## PtGeSe(010)/V3Ge(100)
ML-r2SCAN+rVV10 results
remark: this method failed a lab check
work of separation: 2.82 J m-2

## Si(110) covered by RhSn
ML-r2SCAN results
γ_int: 0.09 J m-2